Properties predicted by machine learning for known or invented materials (not calculations):

Cs₂U₃O₁₄Te₂ (No. 2) / ML-r2SCAN shifted to the HSE06 gap + spin-orbit coupling / estimated optical absorption onset relative to Eg: 0.127 eV
Fr5Cs10Sc2InO12 (P-1) / ML-r2SCAN shifted to the HSE06 gap / estimated optical absorption onset relative to Eg: 0.540 eV
strontium cobalt manganese oxide (SrCoMn₃O₈) (No. 12) / ML-r2SCAN+U shifted to the HSE06 gap / estimated optical absorption onset relative to Eg: 0.414 eV
cesium zirconium arsenide (Cs₂ZrAs₂) (No. 72) / ML-r2SCAN shifted to the HSE06 gap / estimated optical absorption onset relative to Eg: 0.138 eV
Hg₂Ti₂Na₉P₃O₁₈ (No. 121) / ML-r2SCAN shifted to the HSE06 gap / estimated optical absorption onset relative to Eg: 0.724 eV
Al₃Ca₂Sn₇O₁₂F₃ (No. 1) / ML-r2SCAN shifted to the HSE06 gap / estimated optical absorption onset relative to Eg: 0.277 eV
hydroxylborite (Mg₃BO₆H₃) / ML-r2SCAN shifted to the HSE06 gap / estimated optical absorption onset relative to Eg: 0.188 eV
SrSb₂F₁₂ (No. 5) / ML-r2SCAN+rVV10 shifted to the HSE06 gap / estimated optical absorption onset relative to Eg: 0.250 eV
barium manganese sulfide (BaMnS₂) (No. 129) / ML-r2SCAN+rVV10 shifted to the HSE06 gap / estimated optical absorption onset relative to Eg: 0.449 eV
C₁₂H₈AgN₃O₃S (No. 2) / ML-r2SCAN+rVV10 shifted to the HSE06 gap / estimated optical absorption onset relative to Eg: 0.089 eV
CsTa₂S₅O₁₈ (No. 2) / ML-r2SCAN shifted to the HSE06 gap / estimated optical absorption onset relative to Eg: 0.047 eV
SiBSPH₃Cl₅ (No. 11) / ML-r2SCAN+rVV10 shifted to the HSE06 gap / estimated optical absorption onset relative to Eg: 0.104 eV